A fitted model's guesses (not simulated directly).

ML-r2SCAN+rVV10 run on Cmcm TaB(111) on I4/mcm Ta2Ni(110) finished: shortest interatomic distance across the interface = 2.20 Å
ML-r2SCAN+rVV10 run on SiO2 (101) (P4_12_12) deposited on Ca2SnO4 (010) finished: shortest interatomic distance across the interface = 1.60 Å
ML-r2SCAN+rVV10 run on PtTe2 (0001) deposited on SiO2 (100) (P4_12_12) finished: shortest interatomic distance across the interface = 2.14 Å
ML-r2SCAN+rVV10 run on KDyS2 (0001) deposited on Sr4As2O (001) finished: shortest interatomic distance across the interface = 3.21 Å
ML-r2SCAN+rVV10 run on MgPd (100) deposited on hexagonal MoTe2 (0001) finished: shortest interatomic distance across the interface = 2.62 Å
ML-r2SCAN+rVV10 run on NiWO4 (120) deposited on HgSe (100) (P4_2/mbc) finished: shortest interatomic distance across the interface = 2.47 Å
ML-r2SCAN+rVV10 run on CsH (110) deposited on Ho2O2Se (0001) finished: shortest interatomic distance across the interface = 2.23 Å
ML-r2SCAN+rVV10 run on Fm-3m Al(100) on I4/mmm Ba4As2O(001) finished: shortest interatomic distance across the interface = 2.58 Å
ML-r2SCAN+rVV10 run on Ba2CaWO6 (112) deposited on tetragonal BaTiO3 (100) finished: shortest interatomic distance across the interface = 1.85 Å
ML-r2SCAN+rVV10 run on YB4 (001) deposited on YTaO4 (001) finished: shortest interatomic distance across the interface = 1.60 Å
ML-r2SCAN+rVV10 run on NiB (010) deposited on Cs2PtCl6 (110) finished: shortest interatomic distance across the interface = 2.30 Å
ML-r2SCAN+rVV10 run on B6O (0001) deposited on SrAgP (0001) finished: shortest interatomic distance across the interface = 2.32 Å
ML-r2SCAN+rVV10 run on P-3c1 Mg4Nb2O9(0001) on Pnma SrSnO3(010) finished: shortest interatomic distance across the interface = 1.98 Å
ML-r2SCAN+rVV10 run on AlPO4 (0001) deposited on Y6WO12 (10-11) finished: shortest interatomic distance across the interface = 1.72 Å
ML-r2SCAN+rVV10 run on Sc2S3 (001) deposited on Ca2Ta2O7 (100) finished: shortest interatomic distance across the interface = 1.95 Å
ML-r2SCAN+rVV10 run on Ba2NF (01-12) deposited on RuO2 (110), fit 2 finished: shortest interatomic distance across the interface = 2.18 Å